Estimates from a network trained on simulations for real and hypothetical materials (not simulated directly)

We ran ML-DFT-HSE06 on the Y_Cd defect in CdGeAs₂ [I4̄2d] (remark: further charges may be stable) and found that its donor level (0/+1) above Ev is 0.50 eV.